Surrogate-model predictions

## tetragonal Ca₄As₂O(101)/cubic PbS(100)
ML-estimated r²SCAN+rVV10 results
interface separation energy: 0.98 J m⁻²

## tetragonal NbPd₃(001)/orthorhombic Ba₅Sb₄(100)
ML-estimated r²SCAN+rVV10 results
remark: this method failed a lab check: work of separation
interface separation energy: 2.27 J m⁻²

## tetragonal TaO₂(110)/TiSi₂(001) [Fddd]
ML-estimated r²SCAN+rVV10 results
interface separation energy: 2.03 J m⁻²

## Cd(0001)/MoB(110) (α-MoB structure) stack
ML-estimated r²SCAN+rVV10 results
remark: this method has passed no lab check, and failed one on pairs that react
work of interfacial separation per unit area: 1.89 J m⁻²

## P-3m1 Sc2C(01-11) on Im-3m W(100)
ML-estimated r²SCAN+rVV10 results
interface separation energy: 5.11 J m⁻²

## tetragonal Mo₅Si₃(110)/hexagonal Mg(0001)
ML-estimated r²SCAN+rVV10 results
interface separation energy: 2.26 J m⁻²

## NiAs-type RhTe(101̄0)/orthorhombic Pt₂Ge₃(201)
ML-estimated r²SCAN+rVV10 results
interface separation energy: 1.47 J m⁻²

## hexagonal Li₃As(0001)/cubic SnTe(111)
ML-estimated r²SCAN+rVV10 results
interface separation energy: 0.72 J m⁻²